ML estimates for materials that may not exist:

With ML-r²SCAN, we obtain for amorphous Ta oxynitride with 17% N (remark: a learned potential made the glass) an energy of formation per atom of -2.43 eV per atom.

With ML-r²SCAN, we obtain for 82.4SiO2·11.2Y2O3·6.5Sc2O3 glass (remark: a learned potential made the glass) an energy of formation per atom of -3.15 eV per atom.

With ML-r²SCAN, we obtain for 37.9La2O3·55.2SiO2·6.9TiO2 glass (remark: a learned potential made the glass) an energy of formation per atom of -3.43 eV per atom.

With ML-r²SCAN+D3, we obtain for Ge16As28Se53S3 glass (remark: a learned potential made the glass) an energy of formation per atom of -0.08 eV per atom.

With ML-r²SCAN+D3, we obtain for Si26As20Sb7Te24Se23 glass (remark: a learned potential made the glass) an energy of formation per atom of -0.06 eV per atom.

With ML-r²SCAN+D3, we obtain for Ge60Se25S15 glass (remark: a learned potential made the glass) an energy of formation per atom of -0.06 eV per atom.

Calculations on Ge30Si43S27 glass with ML-r²SCAN+D3 (remark: a learned potential made the glass) yield an energy of formation per atom of -0.21 eV per atom.

With ML-r²SCAN, we obtain for 71.8SiO2·28.2Ta2O5 glass (remark: a learned potential made the glass) an energy of formation per atom of -2.92 eV per atom.

Calculations on Ge36Te12Se52 glass with ML-r²SCAN+D3 (remark: a learned potential made the glass) yield an energy of formation per atom of -0.13 eV per atom.

Calculations on Al0.47Si0.38Sc0.15O1.167N0.349 glass with ML-r²SCAN (remark: a learned potential made the glass) yield an energy of formation per atom of -2.65 eV per atom.

Calculations on amorphous Sb75La20Y5 oxide with ML-r²SCAN (remark: a learned potential made the glass) yield an energy of formation per atom of -2.18 eV per atom.

Calculations on Ga17Ge14Sb11S58 glass with ML-r²SCAN+D3 (remark: a learned potential made the glass) yield an energy of formation per atom of -0.41 eV per atom.